Machine-learning estimates, not calculations

## rhombohedral LaAlO3, carbon on the oxygen site neighboring beryllium on the aluminum site
estimated HSE06 hybrid DFT results
binding energy (positive if they attract) (Be_Al(-1) + C_O(0) → Be_Al–C_O(-1)): 0.38 eV

## ordered Hf0.5Zr0.5O2 (Pc, no. 7), iron on the zirconium site neighboring carbon on the oxygen site, long-range-ordered alloy
ML-HSE06 hybrid DFT results
binding energy (positive if they attract) (Fermi level at the host's own trapped hole's level): 0.7 eV

## cubic Sc2O3, hydrogen in an interstitial position neighboring zinc on the scandium site
ML-HSE06 hybrid DFT results
binding energy (positive if they attract) (between neutral defects): 5.12 eV

## Si-I, cobalt in an interstitial position neighboring substitutional bismuth
estimated HSE06 hybrid DFT results
binding energy (positive if they attract) (between neutral defects): 0.24 eV

## 4H-SiC, copper in an interstitial position neighboring interstitial carbon
ML-HSE06 hybrid DFT results
binding energy (positive if they attract) (C_i(-1) + Cu_i(0) → C_i–Cu_i(-1)): 2.56 eV

## zincblende GaAs, iron in an interstitial position neighboring aluminum on the gallium site
estimated HSE06 hybrid DFT results
binding energy (positive if they attract) (Al_Ga(0) + Fe_i(0) → Al_Ga–Fe_i(0)): 0.08 eV

## anatase TiO2 (I41/amd), Mg on Ti's site next to interstitial Fe
ML-estimated HSE06 hybrid DFT results
binding energy (positive if they attract) (Fermi level at the host's own trapped hole's level): 0.14 eV

## rutile GeO2, lutetium on the germanium site neighboring arsenic on the germanium site
ML-HSE06 hybrid DFT results
binding energy (positive if they attract) (As_Ge(+1) + Lu_Ge(0) → As_Ge–Lu_Ge(+1)): 0.38 eV